Values estimated by a neural network for materials that may not exist (not simulated directly):

amorphous Hf83Sc17 oxide was studied in ML-r2SCAN+rVV10 (remark: a learned potential made the glass), where its mass density equals 8.71 g/cm³.
Al5As3Te3 (Pmm2) was studied in ML-r2SCANh (remark: without LO-TO splitting), where its highest optical phonon frequency at Γ equals 404 cm-1.